Machine-learning estimates for known or invented materials:

According to ML-HSE06, on the structure from r²SCAN+U, of the electrons alone, at long wavelengths, O4TeZn [I41md] has a RI of 2.02.

According to ML-r2SCAN meta-GGA, BaZr(PO4)2 [C2/m] (at 300 K) has a lattice thermal diffusivity (D_lat) of 0.76 mm²/s.

According to ML-r²SCAN shifted to the HSE06 gap, InAsO4 (indium(III) arsenate) [C2221] has a refractive index along the c axis at 589 nm of 1.76.

At the ML-r2SCAN meta-GGA level, titanium manganese sulfide (Ti3Mn4S11) [P21] shows a transverse elastic wave velocity v_t of 2.73 km/s.